Machine-learning estimates, not calculations

At the ML-r2SCAN level, migration of interstitial nickel in SiC in F-43m (3C, charge +1) shows a migration barrier of 1.9 eV.
According to surrogate r2SCAN, interstitial Co [+2] in hexagonal La2O3 has a migration energy of 1 eV.
At the ML-r2SCAN level, the -3 state of P(Ga) diffusing via V(Ga) in GaN in P63mc (wurtzite) shows a diffusion barrier of 3.02 eV.
At the ML-predicted r2SCAN level, mobile interstitial Cr with charge +2 in BeO (wurtzite) shows an energy barrier for diffusion (excluding formation) of 1.64 eV.
At the ML-predicted HSE06 level, the Sn interstitial in charge state +1 in SiGe, ordered as zinc blende (the real alloy is random) shows an activation energy for migration of 1.36 eV.
According to ML-estimated HSE06, As interstitial in charge state +5 in Y2O3 (bixbyite) has a migration enthalpy of 2.2 eV.
According to ML-estimated r2SCAN meta-GGA, interstitial vanadium diffusion in ZrO2 (zirconia) in P21/c, #14 (monoclinic, +3 charge state) has a migration barrier of 2.35 eV.
According to ML-estimated r2SCAN, the Ti interstitial, q = 0 in YOF (rhombohedral) has a migration enthalpy of 1.78 eV.